Estimates for ideal, clean interfaces

the CoAl(110)/La2TiO5(100) interface was studied in ML-r²SCAN+rVV10 (remark: this method failed a lab check: work of separation), where its work of separation equals 1.52 J/m².
Within ML-r²SCAN+rVV10, the MnPd(110)/Rh(111) interface is found to have a work of separation of 4.12 J/m².